# Approximate values from a learned model for possibly hypothetical materials (not simulated directly)

A dilute Bi solute in Rh in Fm-3m was studied in ML-r2SCAN meta-GGA, where its heat of solution with respect to the pure elemental solute equals 0.99 eV.
Within ML-HSE06 hybrid DFT, the V_{O} defect in 1:2 ordered perovskite Ba3CaTa2O9 (remark: further charges may be stable) is found to have a (0/+) defect level above the top of the valence band of 4.30 eV.
Within ML-HSE06 hybrid DFT, the (041) surface of Ga4CO4 in Cmc21 (from the bulk band edges) is found to have an ionisation energy of 7.50 eV.
Within ML-r2SCAN with HSE06 band edges, the NbSn2/Ge(111) interface (remark: this method failed a lab check) is found to have an electron injection barrier of 0.64 eV.
Te6O (0001) in P-31c was studied in ML-r2SCAN meta-GGA, where its surface energy σ equals 0.08 J m-2.
Au3Zn2CoNi3 in P4mm was studied in ML-r2SCAN meta-GGA, where its modulus of elasticity in shear equals 40.9 GPa.
Within ML-r2SCAN meta-GGA, Ti2Rh2Cu2SrAl in R3m is found to have a formation energy from the elements of -0.48 eV atom⁻¹.
Within ML-r2SCAN meta-GGA, Na6Mo2O9 in R-3m is found to have a modulus of elasticity in shear of 25.0 GPa.
Within ML-HSE06 with spin–orbit coupling, the AlAs1−xSbx (x = 0.5)/In0.3125Ga0.6875As0.1875Sb0.8125 interface, (001) orientation, at the in-plane lattice constant of InAs (remark: this method failed a lab check) is found to have a VBO (AlAs0.5Sb0.5 − In0.3125Ga0.6875As0.1875Sb0.8125) of -0.61 eV.
Within ML-r2SCAN+rVV10, SrCrP in P4/nmm is found to have a modulus of elasticity in shear of 29.4 GPa.
Within ML-r2SCAN meta-GGA, ordered Y5Sn0.5Ge2.5 in I422 is found to have a bulk elastic modulus of 68 GPa.
Within ML-r2SCAN+rVV10, Ga0.7Nb0.3O1.8 glass (remark: a learned potential made the glass) is found to have a ΔEf of -2.30 eV atom⁻¹.